Estimated by a model fitted to DFT

We ran ML-estimated r²SCAN+rVV10 on Cu3Au-type PaIr3(100) on orthorhombic YCuS2(100) (remark: this method failed a lab check: work of separation) and found that its separation work is 2.2 J m⁻².